a Ta2Ni/AlN(000-1) stack was studied in ML-r2SCAN meta-GGA, where its γ_int equals 2.6 J m-2.